Formula, Symmetry, Functional, Mean electron effective mass [electron masses]
C17H12O4, "P-1, triclinic", ML-r2SCAN+rVV10, 7.3
K3LiBeZnF8, "P-1, triclinic", ML-r²SCAN, 0.65